{"compound": "RbNaS2O7", "space_group": "R-3c, no. 167", "method": "ML-DFT (r2SCAN)", "electronic part of the relative permittivity (εel)": 2.15}
{"compound": "Ca3Nb6Ge2O22", "space_group": "P6_3mc, no. 186", "method": "ML-DFT (r2SCAN)", "electronic part of the relative permittivity (εel)": 4.57}
{"compound": "Sr4B6O12S", "space_group": "I-43m, no. 217", "method": "ML-hybrid DFT (HSE06)", "electronic part of the relative permittivity (εel)": 2.86}
{"compound": "GaAl7N8", "space_group": "Cm", "method": "ML-DFT (r2SCAN)", "electronic part of the relative permittivity (εel)": 4.35}
{"compound": "CeMo2SbO9", "space_group": "C2/c", "method": "ML-PBEsol+U", "electronic part of the relative permittivity (εel)": 4.13}
{"compound": "CaTi4Sn3O12", "space_group": "Pmmn", "method": "ML-r2SCAN and HSE06", "electronic part of the relative permittivity (εel)": 5.27}
{"compound": "CoCrS3", "space_group": "P21/m", "method": "ML-hybrid DFT (HSE06)", "electronic part of the relative permittivity (εel)": 11.8}
{"compound": "Cs2Y2(PO4)2(SO4)", "space_group": "Cc, no. 9", "method": "ML-DFT (r2SCAN)", "r2SCAN electronic dielectric constant": 2.64}
{"compound": "NZP-type RbZr2(AsO4)3", "method": "ML-DFT (r2SCAN)", "electronic part of the relative permittivity (εel)": 3.00}
{"compound": "RbAlGa2Au2S8", "space_group": "P2, no. 3", "method": "ML-r2SCAN and r2SCAN+rVV10", "electronic part of the relative permittivity (εel)": 5.20}
{"compound": "PbMoO4", "space_group": "I4_1/a, no. 88", "method": "ML-DFT (r2SCAN)", "r2SCAN electronic dielectric constant": 4.88}
{"compound": "GdY2Fe3B2O12", "space_group": "R32", "method": "ML-r2SCAN and HSE06", "electronic part of the relative permittivity (εel)": 4.24}
{"compound": "SrGe2F6", "space_group": "C2/c, no. 15", "method": "ML-hybrid DFT (HSE06)", "electronic part of the relative permittivity (εel)": 2.40}
{"compound": "AgCdGaTe3", "space_group": "Cc, no. 9", "method": "ML-DFT (r2SCAN)", "electronic part of the relative permittivity (εel)": 9.4}
{"compound": "N24H20BRb", "space_group": "I-42m, no. 121", "method": "ML-hybrid DFT (HSE06)", "electronic part of the relative permittivity (εel)": 2.42}
{"compound": "spinel Sc2MnSe4", "method": "ML-hybrid DFT (HSE06)", "electronic part of the relative permittivity (εel)": 6.92}